Calculated results with some random noise added

- hexagonal GaN, Fe at a site normally held by Ga directly beside C substituting for N: approximate HSE06 transition level for 0/-1 relative to the VBM 1.37 eV